Mg2Ti3O8 in P63mc, V on Ti's site
functional: ML-r2SCAN with HSE06 band edges
remark: further charges may be stable
charge-state transition level (+1/0) referenced to the VBM: 2.62 eV

NbON in P2₁/c, monoclinic, fluorine dopant on an oxygen site
functional: ML-DD-RSH-CAM
remark: further charges may be stable
charge-state transition level (+1/0) referenced to the VBM: 2.81 eV